- PuIn3Os2 in P4mm, Pu and Os on each other's sites, charge: 0: ML-DFT-r2SCAN energy to exchange two nearby atoms 2.10 eV
- double perovskite Ca$_{3}$O$_{6}$Te, calcium–tellurium anti-site defect pair, charge: 0: ML-DFT-r2SCAN energy to exchange two nearby atoms 5.81 eV
- InLiSeTe in P2$_{1}$/m, selenium–indium anti-site defect pair, charge: 0: ML-r2SCAN+rVV10 energy to exchange two nearby atoms 3.48 eV
- CaNPm$_{2}$Tl in P4/mmm, calcium–promethium anti-site defect pair, charge: 0: ML-DFT-r2SCAN energy to exchange two nearby atoms 0.71 eV
- CdRhTb$_{4}$ in F-43m, cadmium–rhodium anti-site defect pair, charge: 0: ML-DFT-r2SCAN energy to exchange two nearby atoms 1.21 eV
- Ga$_{3}$RhSc$_{3}$ in Pnma, rhodium–gallium anti-site defect pair, charge: 0: ML-DFT-r2SCAN energy to exchange two nearby atoms 0.89 eV
- Ga$_{2}$InSn in Pmmn, gallium–indium anti-site defect pair, charge: 0: ML-DFT-r2SCAN energy to exchange two nearby atoms 0.13 eV
- Cd$_{3}$MgS$_{6}$Sr$_{2}$ in C2/m, magnesium–cadmium anti-site defect pair, charge: 0: ML-r2SCAN+rVV10 energy to exchange two nearby atoms -0.17 eV
- CuGa$_{9}$S$_{3}$Y$_{2}$ in Im-3m, gallium–sulfur anti-site defect pair, charge: 0: ML-DFT-r2SCAN energy to exchange two nearby atoms 1.65 eV
- IrLi$_{6}$Sr in C2/c, lithium–strontium anti-site defect pair, charge: 0: ML-DFT-r2SCAN energy to exchange two nearby atoms 0.83 eV
- CoHfN$_{2}$ in P4/mmm, hafnium–cobalt anti-site defect pair, charge: 0: ML-DFT-r2SCAN energy to exchange two nearby atoms 1.13 eV
- Dy$_{4}$O$_{12}$Sn$_{3}$ in P-1, dysprosium–oxygen anti-site defect pair, charge: 0: ML-DFT-r2SCAN energy to exchange two nearby atoms 9.31 eV